Approximate values: calculated results with some random noise added.

The upper bound on the migration barrier (in all three dimensions) that approximate r2SCAN assigns to B migration by the interstitial mechanism in SiC (P63mc, 4H, charge +3) is 2.9 eV.
Applied to hexagonal AuSn(10-11)/CsCl-type TiTc(100), approximate r2SCAN+rVV10 gives the work of separation as about 3.89 J/m².
If approximate r2SCAN is used for P hopping between interstitial positions in ordered crystalline IGZO (+5 charge state) (remark: In r2SCAN a form with the displaced host atom further from the guest, or the host further rearranged, lies up to 0.3 eV below the lowest compact form), the resulting migration barrier (along [0 1 0]) is about 2.6 eV.
For the migration barrier (within the (1 1 -1) plane) of Au hopping between interstitial positions in zinc-blende boron arsenide (-1 charge state), approximate HSE06 yields 1.43 eV.
Density functional theory with approximate HSE06 + spin-orbit coupling puts the electron barrier from the first layer into the second for a Ga0.4375In0.5625P/Ga0.6875In0.3125P heterostructure on GaAs(001) at about 0.1 eV.
Here the migration barrier (along [0 0 1]) for Mn hopping between interstitial positions in zircon-type ZrSiO4 (neutral, unpaired electrons: 3) is given by approximate r2SCAN as 0.3 eV.
Within the approximate r2SCAN approximation, the migration barrier (in all three dimensions) for Hf hopping between interstitial positions in zinc-blende gallium antimonide (+1 charge state, unpaired electrons: 3) (remark: If the spin changes on the way, to 1 unpaired electrons, the barrier in r2SCAN could be as low as 1.19 eV) takes the value about 1.75 eV.
Checked the approximate HSE06 + spin-orbit coupling electron barrier from the first layer into the second for Al0.4375Ga0.5625N/Al0.8125Ga0.1875N on AlN(0001) and got about 0.2 eV.
Entry for InAs on (001) GaSb with Al substitution for Ga at the interface (1.33 × 10¹⁴ atoms per square centimeter): approximate r2SCAN shift of the band offsets (InAs less GaSb) = -0.01 eV.
Result for the B–H complex (B_{Si}–H_{i}) in zinc-blende SiGe (compositionally ordered alloy) (remark: B_Si–H_i(0) can rearrange into a lower defect; B_Si–H_i(-2) can rearrange into a lower defect; at or just beyond a band edge in HSE06), approximate r2SCAN level, transition level above valence band (0/-2): about 1.14 eV.
